# Neural-network predictions for real and hypothetical materials (not simulated directly)

ML-r²SCAN+U predicts that KCo(TeO$_{4}$)$_{2}$ (P$\bar{1}$, no. 2) has a saturation magnetic polarisation J$_{s}$ of 0.005 T.